Machine-learning estimates, not calculations

1. β-Ga2O3 [C2/m], extra, interstitial O atom beside K substituting for Ga: ML-HSE06 defect-pair binding energy for K_Ga(0) + O_i(+1) → K_Ga–O_i(+1) 1.36 eV
2. silicon, vacancy on the silicon site paired with a Mn_i interstitial: ML-estimated HSE06 binding energy with pair and constituents neutral 3.11 eV
3. α-Al2O3 [R-3c], nearest-neighbour pair of Zr on the Al sublattice and the Mn_i defect: surrogate HSE06 binding energy (positive if they attract) (Zr_Al(-1) + Mn_i(-1) → Zr_Al–Mn_i(-2)) 1.09 eV
4. m-HfO2, complex of a Fe atom at an interstitial site and a Fe interstitial: surrogate HSE06 stabilization energy of the pair in Fe_i(+1) + Fe_i(+1) → Fe_i–Fe_i(+2) 0.1 eV
5. wurtzite GaN, interstitial O beside an extra, interstitial Ga atom: ML-HSE06 binding energy of the complex formed via Ga_i(+1) + O_i(0) → Ga_i–O_i(+1) 2.7 eV